Learned estimates of DFT results (not first-principles results):

We ran ML-r²SCAN+rVV10 with HSE06 band edges on Pt(111)/1L-Bi2Te3 (remark: this method failed a lab check) and found that its electron barrier is -0.46 eV.
When Sc(10-10)/1L-SnS is calculated with ML-r²SCAN+rVV10 with HSE06 band edges (remark: this method failed a lab check), the electron barrier is 0.80 eV.
When In(101)/1L-MoSSe (Se side down) is calculated with ML-r²SCAN+rVV10 with HSE06 band edges (remark: this method failed a lab check), the electron barrier is 0.55 eV.
When monolayer PdS2 on ZrSiSe is calculated with ML-r²SCAN+rVV10 with HSE06 band edges (remark: this method failed a lab check), the electron barrier is 0.92 eV.
When monolayer SnSe2 on W(111) is calculated with ML-r²SCAN+rVV10 with HSE06 band edges (remark: this method failed a lab check), the electron barrier is 0.34 eV.
We ran ML-r²SCAN+rVV10 with HSE06 band edges on ZrSiTe/1L-WSe2 (remark: this method failed a lab check) and found that its electron barrier is 1.43 eV.
We ran ML-r²SCAN+rVV10 with HSE06 band edges on TaN(110)/1L-phosphorene (remark: this method failed a lab check) and found that its electron barrier is 0.57 eV.
When Re(10-10)/1L-SnS2 is calculated with ML-r²SCAN+rVV10 with HSE06 band edges (remark: this method failed a lab check), the electron barrier is 0.87 eV.